Machine-learning estimates, not calculations

- hexagonal GaN, C on Ga's site next to Nb on Ga's site: ML-HSE06 complex binding energy for total charge +2 0.24 eV
- monoclinic HfO2 [P21/c], Sn_Hf-H_i complex: ML-HSE06 neutral complex dissociation energy 1.13 eV